Properties predicted by machine learning for known or invented materials (not calculations):

MoAl2(TeO4)3 (space group C2, monoclinic) by ML-DFT-r2SCAN -> effective mass of holes 5 m_0
Tl6Si2GeSe5O10 (space group P21) by ML-DFT-r2SCAN -> effective mass of holes 2.8 m_0
In4SnTe7 (space group Pmn21) by ML-r²SCAN+rVV10 -> effective mass of holes 1.2 m_0
BaSn3(P2O7)2 (space group P21/c, monoclinic) by ML-DFT-r2SCAN -> effective mass of holes 2.5 m_0
Na4Cr3Br2Cl8 (space group P21/c, monoclinic) by ML-r²SCAN+U+rVV10 -> effective mass of holes 10 m_0
CsSr2BiO5 (space group Immm, orthorhombic) by ML-DFT-r2SCAN -> effective mass of holes 4 m_0
Al2SbAs (space group I-42d) by ML-r²SCAN+rVV10 -> effective mass of holes 0.5 m_0
PbTi3O8 (space group P3221, trigonal) by ML-r²SCAN, averaged at 300 K, over all directions -> average effective mass of holes 5 m_0
C4H2N5AgO (space group P21/c, monoclinic) by ML-r²SCAN+rVV10 -> effective mass of holes 6 m_0
Lu2O2(O2) (space group P21/c, monoclinic) by ML-DFT-r2SCAN -> effective mass of holes 2.1 m_0
Sr2TiBeH8O9 (space group Aea2, orthorhombic) by ML-r²SCAN+rVV10 -> effective mass of holes 7 m_0
Tl2S3 (thallic sulfide) (space group R-3c, rhombohedral) by ML-DFT-r2SCAN -> effective mass of holes 0.8 m_0